Machine-learning estimates, not calculations

We ran ML-estimated HSE06 on a nearest-neighbor pair of a missing O atom and a Lu_Mg substitution in rock-salt MgO and found that its energy lowering upon pairing, Lu_Mg(+1) + v_O(0) → Lu_Mg–v_O(+1) is 0.11 eV.
When Br on O's site next to P on Si's site in α-quartz SiO2 is calculated with ML-HSE06 (remark: shallow levels aren't counted), the transition level for +2/0 relative to the VBM is 3.66 eV.
When P in place of one Sb atom paired with a V_Sb vacancy in GaSb-I is calculated with ML-HSE06, the binding energy (positive if they attract) (P_Sb(0) + v_Sb(+1) → P_Sb–v_Sb(+1)) is 0.18 eV.
We ran ML-estimated HSE06 on the 1NN complex of a single W atom replacing Hf with W substituting for Hf in monoclinic HfO2 and found that its fixed-charge binding energy (q = +2) is 0.09 eV.